Estimates, from a fitted model

For each compound: ML-estimated polycrystalline bulk modulus [GPa]; ML-estimated linear thermal expansion coefficient [10⁻⁶/K]
holmium hexaboride (HoB<sub>6</sub>) 168, 6.1
NiAu<sub>6</sub>Ge 148, 16
SbIO<sub>4</sub> 48.1, 16
C<sub>50</sub>O<sub>2</sub> 125, 7.6
Fe<sub>2</sub>CuO<sub>0.1</sub>Se<sub>3.9</sub> (#227) 73, 14
Sc0.7Zr0.3F3.5 74, 2.9
Er<sub>2</sub>(WO<sub>4</sub>)<sub>3</sub> 73, 6.9
PrRh2Se2C 115, 11